Machine-learning estimates, not calculations

compound & method & remark & work of separation [J/m²] \\
\hline
lanthanum indate (110)/germanium(110) interface & ML-r2SCAN+rVV10 & - & 1.5 \\
YNi$_2$(110)/TiRu(110) interface & ML-r2SCAN+rVV10 & - & 4.1 \\
TiGa$_3$(101)/silver aluminum telluride (110) interface & ML-r2SCAN+rVV10 & this method failed a lab check: work of separation & 1.3 \\
TmIn$_3$(111)/cubic gallium nitride (111)A interface & ML-r2SCAN+rVV10 & this method failed a lab check: work of separation & 3.1 \\